A fitted model's guesses (not first-principles results).

We ran ML-r2SCAN+U on V2NbBa3O9 [C2/c] and found that its effective mass of holes is 3.5 m0. When Al4Zn3Ga2O12 [P3m1] is calculated with ML-r2SCAN, the effective mass of holes is 3.6 m0. When Ni2MoO7Se [Pnnm] is calculated with ML-r2SCAN, the effective mass of holes is 5.4 m0. When Si10H18O7 [P21] is calculated with ML-r2SCAN+rVV10, the effective mass of holes is 5.1 m0. When NdOF [Pnma] is calculated with ML-r2SCAN, the effective mass of holes is 2.29 m0. We ran ML-r2SCAN+rVV10 on HfNa2GeS4 [P2/m] and found that its effective mass of holes is 0.50 m0. When RbLuUS5 [Cmcm] is calculated with ML-r2SCAN+rVV10, the effective mass of holes is 2.68 m0. We ran ML-r2SCAN+rVV10 on MgHgTeSe [R3m] and found that its effective mass of holes is 0.46 m0. When H2SeBr6 [Fm-3m] is calculated with ML-r2SCAN+rVV10, the effective mass of holes is 1.85 m0. When MnLaTeO6 [C2/c] is calculated with ML-r2SCAN+U, the effective mass of holes is 5.4 m0. We ran ML-r2SCAN+rVV10 on C4H6N4O7 [P-1] and found that its effective mass of holes is 9.5 m0. When Nb2Sn9Pb3Br24Cl10 [C2/c] is calculated with ML-r2SCAN+rVV10, the effective mass of holes is 5.2 m0. When Pb2NiWO6 [Pnma] is calculated with ML-r2SCAN+U, the effective mass of holes is 1.97 m0. When SnPbS2 [Pmn21] is calculated with ML-r2SCAN+rVV10, the effective mass of holes is 0.37 m0. When K2RbScF6 [Fm-3m] is calculated with ML-r2SCAN, the effective mass of holes is 8.6 m0. We ran ML-r2SCAN on SiB5CP5 [P3m1] and found that its effective mass of holes is 0.45 m0.